Properties predicted by machine learning:

When Si and P on each other's sites in SiP4 [R-3m] (charge: 0) is calculated with ML-r2SCAN, the defect formation energy E<sub>form</sub> of a closely spaced antisite pair is 0.32 eV.